These calculated values have been blurred a little, so none is exact.

Estimated highest solute-jump saddle-point energy E<sub>sp</sub> for Ta migration by the vacancy mechanism in HfO2 (P21/c, monoclinic, on Hf's site, paired with a vacancy of Hf, charge -3) (approximate HSE06): about 3.72 eV.
Note that the approximate r2SCAN energy of the lowest-lying structure found with net charge +1 and pair distance 4.77 Å, referenced to the closest pair for S-site F adjacent to S-site Se in molybdenite (MoS<sub>2</sub>) (P6<sub>3</sub>/mmc) is about -0.09 eV.
Turning to migration of the Ti<sub>Y</sub>–V<sub>Y</sub> pair in rhombohedral YOF (charge state -2) (remark: In r2SCAN the search met a form with two or more host atoms on other elements' sites, 2.3 eV under the path's top; The lowest form's or the saddle's largest moves, in the smaller cell and then in HSE06, add up to over 0.8 Å, so HSE06's value is less sure), the approximate r2SCAN three-dimensional diffusion barrier (upper limit) amounts to about 4.4 eV.
In the approximate r2SCAN+rVV10 with HSE06 band edges description of arsenene on SnSe, the CBO (arsenene relative to SnSe) is about -0.20 eV.
